## crystalline Cr3AlN4 gate on a-ZrO2, with 2 interfacial O atoms per nm²
ML-DFT (r2SCAN) results
remark: a learned potential made the glass; this method failed a lab check
EWF: 4.16 eV

## HgZnS (Hg content 56.25%)/gallium arsenide heterojunction, pseudomorphic on Zn0.575Cd0.425Se(110)
ML-HSE06 + SOC results
remark: this method failed a lab check
electron barrier from the first layer into the second layer: 0.49 eV

## film of orthorhombic Gd3NbO7 (100) on rhombohedral bismuth telluride (0001)
ML-r2SCAN+rVV10 with HSE06 band edges results
remark: 4f levels left out
hole barrier from the film into the substrate: -1.30 eV

## cubic potassium oxide (111) with a L10 NbIr (101) overlayer
ML-r2SCAN+rVV10 with HSE06 band edges results
remark: this method failed a lab check
Schottky barrier to the conduction band: 2.37 eV

## AsAu [P63/mmc]
ML-DFT (r2SCAN) results
electron-phonon resistivity at 300 K: 24.8 μΩ cm

## cobalt(II) sulfide [P42/m]
ML-DFT (r2SCAN) results
static relative permittivity: 12.4

## AgBPt2 [P63/mmc]
ML-DFT (r2SCAN) results
modulus of rigidity (G): 47.4 GPa

## orthorhombic zirconium digermanide (010)/orthorhombic CaAg (010) interface
ML-r2SCAN+rVV10 results
remark: this method failed a lab check
ideal work of separation (W_sep): 2.06 J/m2

## lithium thiogallate [I-42d]
ML-r2SCAN, quasi-harmonic to first order results
r²SCAN orientation-averaged coefficient of linear thermal expansion at 300 K: 10.2 ppm/°C

## Br6CoZn2 [Ibam]
ML-r2SCAN+rVV10 results
conduction-band effective mass: 22.4 mₑ

## PbHf0.25Ge0.75O3/sodium tantalate heterojunction, pseudomorphic on Ba0.5Pb0.5Hf0.5Ti0.5O3(001)
an ML model of a dielectric-dependent hybrid + SOC results
remark: this method failed a lab check
electron barrier from the first layer into the second layer: 0.27 eV

## non-crystalline Y22.4Al17.6O60
ML-r2SCAN+rVV10 results
remark: a learned potential made the glass
density (d): 4.38 g/cc

## Cu3Au (111)–tantalum(V) nitride (011) interface
ML-r2SCAN+rVV10 results
remark: this method failed a lab check
separation work: 1.31 J/m2

## Co2CuGe [I4/mmm]
ML-DFT-PBEsol results
estimated band-gap energy: 0.00 eV

## Ca2F8Hf [I4/mmm]
ML-DFT (r2SCAN) results
hole effective mass: 5.6 mₑ

## Rh3V2O10 [P42/mnm]
ML-DFT (r2SCAN) results
ΔEf: -1.64 eV per atom

## Rh(001) on SnO(001) (litharge structure)
ML-r2SCAN+rVV10 with HSE06 band edges results
Schottky barrier to the conduction band: 0.06 eV

## Cu6PtZn2 (10-1) surface [C2/m]
ML-DFT (r2SCAN) results
work function Φ: 4.60 eV

## magnesium (0001)–strontium oxide (001) interface
ML-r2SCAN+rVV10 with HSE06 band edges results
Schottky barrier to the conduction band: 1.41 eV

## Li2Dy2MgHgSe6 [P21/c]
ML-hybrid DFT (HSE06) results
remark: 4f levels left out
estimated band-gap energy: 2.17 eV

## non-crystalline Si–Al–O–N (26.5 at.% Si, 12.5 at.% Al, 39.7 at.% O and 21.4 at.% N)
ML-r2SCAN+rVV10 results
remark: a learned potential made the glass
energy of formation ΔEf: -2.28 eV per atom

## GaRbTe2 [I4/mcm]
ML-hybrid DFT (HSE06) results
estimated band-gap energy: 1.51 eV

## FeGaS4Sr [I-4]
ML-r2SCAN+rVV10 results
remark: without LO-TO splitting
highest optical phonon frequency at Γ: 390 cm^-1

## Cu3Au (111)–rutile-type silica (110) interface
ML-r2SCAN+rVV10 with HSE06 band edges results
Schottky barrier to the conduction band: 3.37 eV

## VAl gate on a-ZrO2
ML-DFT (r2SCAN) results
remark: a learned potential made the glass
work of separation W_sep without relaxation: 2.29 J/m2

## BeHgS2 [R3]
ML-DFT (r2SCAN) results
static relative permittivity: 14.5

## 1L platinum diselenide/antimony (0001) interface
ML-r2SCAN+rVV10 results
ideal work of separation (unrelaxed): 0.27 J/m2

## 1L molybdenum ditelluride/aluminum (111) interface
ML-r2SCAN+rVV10 results
ideal work of separation (unrelaxed): 0.43 J/m2

## non-crystalline Al24La8.8B7.2O60
ML-r2SCAN+rVV10 results
remark: a learned potential made the glass
elastic modulus: 100 GPa

## amorphous SiO2/HfO2 stack with an oxide layer whose cations are 50% beryllium and 50% magnesium
ML-DFT (r2SCAN) results
remark: a learned potential made the glass; this method failed a lab check; the HfO2 is largely crystalline
Vth change: -0.148 V

## Cu2InBTe4 [I-4], In on Cu's site
ML-r2SCAN with HSE06 band edges results
remark: further charges may be stable
trap level Et − Ev (+1/0): 0.83 eV

## GaGdO2 [Pna21]
ML-DFT (r2SCAN) results
static relative permittivity: 16.4